{"formula": "Au3PdH", "sg": "P3m1", "xc": "ML-DFT-r2SCAN", "formation energy [eV per atom]": 0.01}
{"formula": "Ac2S3", "sg": "R-3c", "xc": "ML-DFT-r2SCAN", "formation energy [eV per atom]": -2.45}
{"formula": "Ba5Sr2O9", "sg": "I4/mmm", "xc": "ML-DFT-r2SCAN", "formation energy [eV per atom]": -2.50}
{"formula": "La4Sb3H3", "sg": "I-43d", "xc": "ML-DFT-r2SCAN", "formation energy [eV per atom]": -1.14}
{"formula": "Te2Se3", "sg": "P3221", "xc": "ML-r2SCAN+rVV10", "formation energy [eV per atom]": 0.02}
{"formula": "Mo4AgCrCl8O9", "sg": "P1", "xc": "ML-r2SCAN+U", "formation energy [eV per atom]": -1.54}
{"formula": "Sn2Ag2Se3", "sg": "R-3m", "xc": "ML-HSE06+D3", "formation energy [eV per atom]": -0.26}
{"formula": "W8Sc15NiO48", "sg": "C2", "xc": "ML-DFT-HSE06", "formation energy [eV per atom]": -2.93}